{"formula": "monoclinic SrV₂MoO₉", "sg": "C2, monoclinic", "xc": "ML-r²SCAN", "remark": "without LO-TO splitting", "highest-frequency Γ mode without LO–TO splitting [cm-1]": 1014}
{"formula": "tetragonal Ba₄SiP₄", "sg": "P-42₁c, tetragonal", "xc": "ML-r²SCAN", "remark": "without LO-TO splitting", "highest-frequency Γ mode without LO–TO splitting [cm-1]": 411}
{"formula": "triclinic BaRaTi₂O₆", "sg": "P1, triclinic", "xc": "ML-r2SCANh", "remark": "without LO-TO splitting", "highest-frequency Γ mode without LO–TO splitting [cm-1]": 785}
{"formula": "triclinic CaMgMo₆S₈", "sg": "P1, triclinic", "xc": "ML-r²SCAN", "remark": "without LO-TO splitting", "highest-frequency Γ mode without LO–TO splitting [cm-1]": 435}